# Values estimated by a neural network for known or invented materials

Calculations on La8Rh2C (C2/m) with ML-DFT (r2SCAN) yield an absorptive part of the interband relative permittivity at 1.25 eV of 31.6.
Calculations on HfOS (P2_1/m) (absolute temperature 300 K) with ML-r2SCAN+rVV10 yield a volumetric heat capacity at constant volume of 2.18 MJ/(m³ K).
With ML-DFT (r2SCAN), we obtain for Hf2As2TeS (Imm2) a reflectivity for light of wavelength 550 nm of 41.2 %.
With ML-hybrid DFT (HSE06), we obtain for the (10-1) surface of CeSc5N6 (C2/m) (from the bulk band edges) an E_vac − E_CBM of 2.07 eV.
Calculations on the Zr-Pt-Ag-In compound ZrPtAgIn (F-43m) with ML-DFT (r2SCAN) yield a cohesive energy per atom of 4.77 eV atom⁻¹.
With ML-r2SCAN+U+rVV10, we obtain for Bi2NiMnO6 (bismuth nickel manganese oxide) (R3) a magnetic energy difference ΔE = E_other − E_FM (lowest-energy other order) of 7 meV per magnetic atom.
With ML-r2SCAN+U, we obtain for MgVF6 (magnesium vanadium fluoride) (P-1) a vib. free energy (600 K) of -66 meV per atom.
Calculations on the InxGa1−xAs (x = 0.375)–ZnSe1−xTex (x = 0.1875) heterointerface, coherently strained to (001)-oriented InP with ML-HSE06+SOC yield a predicted E_g(first layer) of 0.61 eV.